Surrogate-model predictions

Crystal	Functional	Remark	Work of separation [J/m²]
Fm-3m Ca(111) on Pbcn W2C(010)	estimated r2SCAN+rVV10	-	3.01
Im-3m Cs(110) on Pa-3 PdAs2(100)	estimated r2SCAN+rVV10	-	1.11
trigonal discandium carbide (01-11)/MAX-phase Ti2GaN(0001) stack	estimated r2SCAN+rVV10	-	3.38
hexagonal rhenium(10-11)/cubic cadmium fluoride (111) stack	estimated r2SCAN+rVV10	this method failed a lab check: work of separation	1.31
cubic LaPb3(100)/rhombohedral PtTe(0001) stack	estimated r2SCAN+rVV10	-	1.28
CsCl-type HoMg(100)/FeB-type titanium monoboride (001) stack	estimated r2SCAN+rVV10	-	3.39
Pm-3m UO3(100) on I-4 ZnAl2Te4(100)	estimated r2SCAN+rVV10	-	0.73
cubic LuRh2(100)/hexagonal LaCu2(10-11) stack	estimated r2SCAN+rVV10	-	3.18
trigonal thulium oxysulfide (0001)/ε-GaSe(0001) stack	estimated r2SCAN+rVV10	-	0.46
tetragonal Ti3Ge(110)/post-perovskite CaPtO3(110) stack	estimated r2SCAN+rVV10	this method failed a lab check: work of separation	5.22
tetragonal TaMoN(001)/tetragonal VNi3(001) stack	estimated r2SCAN+rVV10	-	3.15
cubic strontium titanate (110)/cubic gallium phosphide (100) stack	estimated r2SCAN+rVV10	-	0.68
R-3c InF3(0001) on P-3m1 CaCd2P2(10-11)	estimated r2SCAN+rVV10	-	0.81
cubic nickel monoaluminide (110)/tetragonal rubidium tetrafluoroaluminate (111) stack	estimated r2SCAN+rVV10	this method failed a lab check: work of separation	0.41
hexagonal tantalum diboride (10-12)/monoclinic Ga4GeO8(001) stack	estimated r2SCAN+rVV10	this method failed a lab check: work of separation	2.71
P3221 SiO2(10-10) on Pnna BiTaO4(010)	estimated r2SCAN+rVV10	-	1.93
tetragonal CoGa3(111)/cubic carbon(111) stack	estimated r2SCAN+rVV10	this method failed a lab check: work of separation	3.72
tetragonal Ta4N5(001)/tetragonal Nb5Se4(100) stack	estimated r2SCAN+rVV10	-	0.83
trigonal magnesium antimonide (01-11)/indium monoselenide (0001) [P63/mmc] stack	estimated r2SCAN+rVV10	-	0.1
I4/mcm Mo2B(211) on P63/mmc NbSe2(0001)	estimated r2SCAN+rVV10	-	2
CuZn(110)/berlinite-structured gallium phosphate (01−12)	estimated r2SCAN+rVV10	this method failed a lab check: a work of adhesion's change between two substrates	0.81
Al3Sc(111)/rhombohedral MoB2-structured molybdenum diboride (01−12)	estimated r2SCAN+rVV10	this method has passed no lab check, and failed one on pairs that react	3.18
rhombohedral calcium cyanamide (01-12)/orthorhombic scandium(III) selenide (001) stack	estimated r2SCAN+rVV10	-	1.03
α-Ti3AlC2(0001)/cubic rubidium oxide (111) stack	estimated r2SCAN+rVV10	this method failed a lab check: work of separation	0.36
Pm-3m NiAl(111) on Pnma IrGe(011)	estimated r2SCAN+rVV10	-	3.16
Fd-3m LuRh2(110) on F-43m CdSe(110)	estimated r2SCAN+rVV10	this method failed a lab check: work of separation	1.89
hexagonal molybdenum phosphide (10-11)/orthorhombic indium oxyfluoride (101) stack	estimated r2SCAN+rVV10	this method failed a lab check: work of separation	1.63
I4/mmm Pt2Si(112) on Fm-3m NaCl(100)	estimated r2SCAN+rVV10	this method failed a lab check: work of separation	0.41
monoclinic cobalt monogermanide (001)/cubic strontium sulfide (100) stack	estimated r2SCAN+rVV10	this method failed a lab check: work of separation	1.34
rhombohedral nickel subsulfide (10-11)/trigonal silicon nitride (10-10) stack	estimated r2SCAN+rVV10	this method failed a lab check: work of separation	1.33
orthorhombic zinc chloride (100)/orthorhombic copper antimony disulfide (001) stack	estimated r2SCAN+rVV10	-	0.67
face-centered cubic aluminum(111)/trigonal calcium magnesium nitride (10-11) stack	estimated r2SCAN+rVV10	this method failed a lab check: work of separation	0.98